Machine-learning estimates, not calculations

diamond cubic Si [Fd-3m], Sn on Si's site next to interstitial vanadium (V, which isn't a vacancy) by ML-predicted HSE06 → binding energy for Sn_Si (q = 0) + vanadium_i (q = 0) → (Sn_Si-vanadium_i) (q = 0) (> 0 is attractive) 0.12 eV
beta-Ga2O3 [C2/m], complex of copper at a gallium site and a nitrogen atom occupying an oxygen site by surrogate HSE06 → fixed-charge binding energy (q = -2) -0.14 eV
GeO2, Ag interstitial in the 0 charge state, α-quartz by ML-estimated r2SCAN → hopping barrier for long-range diffusion 0.25 eV
TiO2 [I41/amd], interstitial Ni in the +1 charge state, anatase by ML-predicted r2SCAN → migration enthalpy 0.63 eV
monoclinic ZrO2 [P21/c], Cu interstitial immediately neighbouring substitutional Ga on the Zr site by ML-HSE06 → binding energy (positive if they attract) (Fermi level at the host's own trapped hole's level) 0.4 eV
wurtzite AlN, Nb_Al-Sc_Al complex by ML-HSE06 (remark: shallow levels aren't counted) → +1/0 level relative to the VBM 3.76 eV
HfZrO4 [Pc], Ag_Zr substitutional defect with Ca occupying one Zr site as its nearest neighbour, an ordered alloy by ML-predicted HSE06 → binding energy (positive if they attract) (Ag_Zr(-1) + Ca_Zr(-1) → Ag_Zr–Ca_Zr(-2)) 0.82 eV
zinc-blende SiGe, substitutional P on the Ge sublattice beside substitutional Ag on the Si sublattice, an ordered alloy by estimated HSE06 → pair binding energy (Ag_Si(0) + P_Ge(+1) → Ag_Si–P_Ge(+1)) 0.65 eV
hexagonal GaN, 1NN complex of a vacancy left by a missing N atom with one Si atom in place of a host Ga atom by ML-predicted HSE06 → stabilization energy of the pair in Si_Ga(+1) + v_N(+3) → Si_Ga–v_N(+4) -1.58 eV
rock-salt MgO, first-neighbour pair formed by an interstitial H atom and La at a site normally held by Mg by estimated HSE06 → energy released by the reaction La_Mg(+1) + H_i(-1) → La_Mg–H_i(0) 0.92 eV
WS2 [P63/mmc], interstitial molybdenum diffusion, bulk 2H, charge +1 by ML-estimated r2SCAN → migration enthalpy 1.12 eV
o-HfO2 [Pca21], Ni substituting for Hf beside Al in place of one Hf atom by ML-HSE06 → pair binding energy (Al_Hf(-1) + Ni_Hf(-2) → Al_Hf–Ni_Hf(-3)) 0.03 eV
fluorite CaF2, Ni_i interstitial next to an extra, interstitial O atom by ML-estimated HSE06 → binding energy of the neutral pair 2.72 eV
orthorhombic Si2N2O, Cl_N with a neighbouring V_N, q = +3 by ML-r2SCAN → migration barrier 4.36 eV
cubic In2O3, complex of Se at a site normally held by O and substitutional Te on the O site at nearest-neighbour separation by ML-HSE06 → binding energy (positive if they attract) (Fermi level at the conduction band's bottom) 0.34 eV
4H-SiC, P atom at an interstitial site in charge state +1 by estimated HSE06 → migration energy 1.61 eV
BN [F-43m], nearest-neighbor pair of substitutional Ta on the B sublattice and Ca in place of one B atom by estimated HSE06 → binding energy (positive if they attract) (Fermi level at mid-gap) 1.85 eV
Cu2O [Pn-3m], Zr migration by the interstitial mechanism, cuprite, charge +2 by estimated HSE06 → energy barrier for diffusion (excluding formation) 0.87 eV
zinc-blende GaAs [F-43m], nearest-neighbor pair of a Ni interstitial and interstitial Cl by estimated HSE06 → binding energy (positive if they attract) (Fermi level at the valence band's top) 0.12 eV
2H-WSe2, substitutional Zn on the W site immediately neighbouring the V_W defect by surrogate HSE06 (remark: shallow levels aren't counted) → -1/-2 level relative to the VBM 0.77 eV
zinc-blende InP [F-43m], single As atom replacing In directly beside W on the In sublattice by surrogate HSE06 (remark: shallow levels aren't counted) → transition level below conduction band (+2/+1) 0.62 eV
In0.5Ga0.5As, with In and Ga in alternate (001) planes (the real alloy is mostly random), interstitial Pt atom, q = +1 by ML-predicted r2SCAN → migration barrier 0.54 eV
GaSb [F-43m], -2 state of substitutional Si on the Ga sublattice diffusing with a Ga vacancy, zinc-blende by ML-estimated HSE06 → long-range migration barrier 1.96 eV
α-quartz SiO2 [P3221], Ca on the Si sublattice with an interstitial H atom as its nearest neighbour by estimated HSE06 (remark: shallow levels aren't counted) → +2/+1 thermodynamic level (from VBM) 0.3 eV